Estimates, from a fitted model

Columns: ML-estimated lattice constant c [Angstrom]; ML-estimated bulk modulus [gigapascals]; ML-estimated formation enthalpy per atom [eV per atom]; ML-estimated thermal conductivity κ [W/(m K)]
NdGa3(BiO3)4 (R32), 10.73, 90, -1.90, 1.28
Rb₂Si(AsO₃)₂ (P3̄, no. 147), 7.97, 35, -2.10, 1.53
MgB₁.₄₆C₀.₅₄ (P6/mmm, no. 191), 5.70, 150, -0.28, 25.2
MgCdCe (P6̄2m, no. 189), 4.471, 44, -0.27, 9.5
Fe₀.₉₉₇₅V₀.₀₅₂₅Mn₀.₀₁Ge₀.₉₆H₆O₆ (P4₂/n, no. 86), 7.30, 73, -1.31, 2.29
CeIrAl₄Ge₂ (P4/mmm, no. 123), 9.36, 100, -0.67, 13.1
In0.98P0.02 (I4/mmm), 6.19, 41, -0.04, 49.4
CoHfAs₃O₁₁ (R3̄c, no. 167), 13.53, 80, -1.91, 3.12